Approximate values from a learned model for known or invented materials:

| crystal | symmetry | system | theory | remark | result |
|---|---|---|---|---|---|
| ZnCdSe2 | P-4m2 | Co-for-Cd substitution | ML-HSE06 | further charges may be stable | transition level above valence band (+1/0) 0.0 eV |
| junction between In0.0625Ga0.9375As0.5P0.5 and GaAs on a (001) In0.375Al0.625As substrate | - | - | ML-HSE06 with spin–orbit coupling | this method failed a lab check | electron barrier from the first layer into the second -0.2 eV |
| Nb2RaCs2O7 | C2/m | at a temperature of 300 K | ML-r2SCAN | - | isotopically pure lattice thermal conductivity 2.8 W/(m K) |
| 1L-WS2/RhTe2 interface | - | - | ML-r²SCAN+rVV10 with HSE06 band edges | this method failed a lab check | electron barrier 1.1 eV |
| GeTa2S4 | Imm2 | - | ML-r2SCAN | - | bulk modulus 67 GPa |
| 1L-BiOI/AuAl2(111) interface | - | - | ML-r²SCAN+rVV10 | - | unrelaxed work of separation 0.3 J/m² |
| TiSc3Na3S8 | R-3m | Na and Ti on each other's sites, charge: 0 | ML-r2SCAN | - | energy to exchange two nearby atoms 1.3 eV |
| Al2CaSiO6 | Cc | - | ML-r2SCAN | - | mean lattice thermal conductivity with one isotope of each element at 300 K by the Boltzmann equation in r2SCAN 9 W/(m K) |
| Sr7Ni8F30 | I4/mcm | - | ML-r²SCAN+U | without LO-TO splitting | top optical phonon 521 cm-1 |
| SrRb3Cs3I8 | R-3 | - | ML-r²SCAN+rVV10 | - | energy of formation -1.8 eV/atom |
| amorphous Mo62Mg17Zr15Nb6 oxide | - | - | ML-r²SCAN+rVV10 | a learned potential made the glass | density 4.8 g/cm³ |
| CoBa3Sb2O9 | P63/mmc | (10-14)-oriented surface | ML-r2SCAN | - | ionization energy 4.2 eV |